At the ML-r2SCAN+rVV10 with HSE06 band edges level, Y₂Si₂O₇(111) (thortveitite type) with a CuAu(101) overlayer shows an electron injection barrier of 2.89 eV.